cesium tin tribromide (CsSnBr3) [P1, no. 1]; ML-HSE06 hybrid DFT; electronic permittivity: 4.0
RhSiTe2 [I-42d, no. 122]; ML-HSE06+D3; predicted band gap: 0.0 eV
Ce2HSe2F [P2_1/c, no. 14]; ML-HSE06 hybrid DFT; electronic permittivity: 5.8
80.4ZnO·6.5In2O3·10.9GeO2·2.2Nb2O5 glass; ML-r²SCAN+rVV10 (remark: a learned potential made the glass); formation energy: -1.7 eV/atom